Machine-learning estimates, not calculations

Calculations on Ag(Nb) diffusing via V(Nb) in Nb [Im-3m] (bcc) with surrogate r2SCAN yield a hopping barrier for long-range diffusion of 1.06 eV.